Task: estimate the ML-r²SCAN with HSE06 band edges result for La(Zn) in BaZn2O3 (Immm) (under the most favorable growth conditions for the defect) (remark: further charges may be stable).
Answer: formation energy (EF = Eg/2) 1.57 eV

Q: What does an ML model of the study of a defect (r²SCAN, against HSE06's band edges) give for Br(i) in BaCaSi (Pnma) (remark: further charges may be stable)?
A: The ΔHf of the defect at EF = E_VBM + Eg/2 in its most favorable growth limit is 1.93 eV.

Task: estimate the ML model of the study of a defect (r²SCAN, against HSE06's band edges) result for interstitial H in Y4Sc4SiSnS16 (I4/mmm) (remark: further charges may be stable).
Answer: ΔHf of the defect at EF = E_VBM + Eg/2 in its most favorable growth limit 0.73 eV

Task: estimate the ML-r²SCAN with HSE06 band edges result for Te(Sb) in ZnSiSb2 (Pna21) (under the most favorable growth conditions for the defect) (remark: further charges may be stable).
Answer: formation energy (EF = Eg/2) 1.04 eV

Task: estimate the ML model of the study of a defect (r²SCAN+rVV10, against HSE06's band edges) result for Sc(i) in Sb8Se9S3 (P-1) (remark: further charges may be stable).
Answer: ΔHf of the defect at EF = E_VBM + Eg/2 in its most favorable growth limit 1.65 eV

Q: What does ML-r²SCAN with HSE06 band edges give for Al(i) in AlTa3O9 (C2/c) (under the most favorable growth conditions for the defect) (remark: further charges may be stable)?
A: The formation energy (EF = Eg/2) is -0.36 eV.

Q: What does ML-r²SCAN with HSE06 band edges give for Al on Zn's site in Ca2ZnO3 (Cmc21) (in the growth that favours it most) (remark: further charges may be stable)?
A: The formation energy (EF = Eg/2) is -0.80 eV.

Task: estimate the ML model of the study of a defect (r²SCAN+rVV10, against HSE06's band edges) result for Au(i) in Sb2AsS2 (C2/m) (remark: further charges may be stable).
Answer: ΔHf of the defect at EF = E_VBM + Eg/2 in its most favorable growth limit 1.28 eV

Task: estimate the ML model of the study of a defect (r²SCAN, against HSE06's band edges) result for Hf(Zr) in ZrW2O8 (P213) (remark: further charges may be stable).
Answer: ΔHf of the defect at EF = E_VBM + Eg/2 in its most favorable growth limit -0.09 eV

Task: estimate the ML model of the study of a defect (r²SCAN, against HSE06's band edges) result for H(i) in LaCuMgSiTe4 (I-4) (remark: further charges may be stable).
Answer: ΔHf of the defect at EF = E_VBM + Eg/2 in its most favorable growth limit 1.20 eV

Task: estimate the ML-r²SCAN with HSE06 band edges result for interstitial H in BaTaF7 (Pa-3) (in the growth that favours it most) (remark: further charges may be stable).
Answer: formation energy (EF = Eg/2) 0.31 eV

Q: What does an ML model of the study of a defect (r²SCAN, against HSE06's band edges, with one trapped carrier's self-interaction removed) give for Rh on I's site in H15C9IN2 (C2/c) (remark: further charges may be stable)?
A: The ΔHf of the defect at EF = E_VBM + Eg/2 in its most favorable growth limit is 3.34 eV.